| crystal | symmetry | case | method | surface energy per unit area [J m⁻²] |
|---|---|---|---|---|
| BiCaK(011) surface | No. 62 | - | ML-r2SCAN+rVV10 | 0.48 |
| Cu$_2$TiLi$_5$O$_{17}$(11$\bar{2}$0) surface | No. 194 | - | ML-r2SCAN | 0.40 |
| Ru$_2$ZrSc(110) surface | No. 99 | - | ML-r2SCAN | 2.25 |
| GaBiSe$_3$(010) surface | No. 40 | - | ML-r2SCAN+rVV10 | 0.20 |
| Fe$_3$WSb$_2$(010) surface | No. 31 | - | ML-r2SCAN | 0.59 |
| Rh$_5$Bi$_4$La$_{15}$AsS$_{15}$(01$\bar{1}$8) surface | No. 166 | - | ML-r2SCAN+rVV10 | 0.90 |
| AgBa$_2$As$_3$(10$\bar{1}$2) surface | No. 156 | - | ML-r2SCAN+rVV10 | 0.67 |
| Li$_5$Er$_2$Ta$_8$SbMo$_4$(20$\bar{2}$1) surface | No. 182 | - | ML-RPBE | 1.47 |
| Zn$_8$Cd$_7$GdPSe$_8$Te$_7$(001) surface | No. 8 | - | ML-r2SCAN+rVV10 | 0.54 |
| Cd3Ga2Ge3O12 | Ia-3d | (211) surface | ML-r2SCAN | 1.47 |
| Sr$_2$PF(210) surface | No. 227 | - | ML-r2SCAN | 0.65 |
| Ag$_2$Pu(001) surface | No. 71 | - | ML-r2SCAN | 1.08 |
| BeMg$_2$Te$_3$(010) surface | No. 36 | - | ML-r2SCAN | 0.33 |
| thulium tungsten selenide (TmW6Se8) | R-3 | (10-11) face | ML-r2SCAN | 0.51 |
| AuSI(130) surface | No. 29 | - | ML-r2SCAN+rVV10 | 0.23 |
| Co$_3$Zr(11$\bar{2}$0) surface | No. 194 | - | ML-r2SCAN | 2.24 |